Wherever a method is named below, the value is a machine-learned estimate of what it would give, not a calculation or measurement. Some random noise has been added.

Using estimated HSE06, we find that the total binding energy (neutral cluster relative to all its separate neutral parts, positive if bound) for the vacancy-dopant cluster Te3InV in Si (Fd-3m) is 9.9 eV.
For the dopant-decorated vacancy AsV in germanium with Cu at an interstitial site attached (remark: all defects neutral), estimated HSE06 gives the stepwise interstitial binding energy as 3.4 eV.
The estimated HSE06 prediction for the pair binding energy (neutral charge states, negative if unbound) of Ba occupying one Si site and an extra Au atom between lattice sites on neighbouring sites in Si is 2.5 eV.
The table lists the estimated HSE06 association energy (energy released on pairing, with all species neutral) for an interstitial O atom and La substituting for Ge side by side in SiGe, ordered as zinc blende (the real alloy is random) as 1.6 eV.
In the case of a defect pair in Ge with the Mg-on-Ge substitution next to Mo on the Ge sublattice, the pair binding energy (energy of the isolated neutral defects minus that of the neutral pair) from estimated HSE06 is 0.7 eV.
The entry for interstitial C attached to a complex of one vacancy and four Zn on adjoining lattice sites in Ge (Fd-3m) records the estimated HSE06 interstitial trapping energy (energy before capture minus energy after, neutral charge states throughout) as 2.57 eV.
Evaluating the sequential binding energy (energy with which the preformed neutral cluster holds one further neutral interstitial) for a single Zn interstitial bound to a single Bi4V defect in Si with estimated HSE06 gives 1.52 eV.
The entry for the Te2MgV complex in germanium records the estimated HSE06 total binding energy (neutral cluster relative to all its separate neutral parts, positive if bound) as 6.58 eV.
At the estimated HSE06 level, the pair binding strength (energy by which the neutral pair lies below its separate neutral constituents) for Zn on a host lattice site next to an extra O atom between lattice sites in Si is about 0.8 eV.
System: SiGe with the Pd-on-Si substitution sitting right next to a single C atom replacing Si; functional: estimated HSE06; defect-pair binding energy (all species neutral, positive for attraction): about 0.5 eV.
The predicted interstitial trapping energy (energy before capture minus energy after, neutral charge states throughout) for interstitial Hf attached to the B2V complex in Si, using estimated HSE06, is about 4.56 eV.
Entry for a complex of the Ta_Ge substitutional defect and Se on the Ge sublattice at nearest-neighbour separation in Ge (Fd-3m): estimated HSE06 association energy (energy released on pairing, with all species neutral) = about 1.0 eV.
For the defect-pair binding energy (all species neutral, positive for attraction) for the Mn_i defect and Fe at an interstitial site side by side in germanium, the estimated HSE06 value is about 2.39 eV.
Estimated HSE06 predicts the defect-defect binding energy for the first-neighbour pair formed by substitutional O on the Si site and the Pt_i defect in silicon (remark: all defects neutral) to be about 2.52 eV.
Going by estimated HSE06, the interstitial detachment energy (cost of moving the added interstitial far from the cluster, all species neutral) for Cu at an interstitial site attached to a dopant-vacancy complex of composition B3V in Si should be about 2.8 eV.
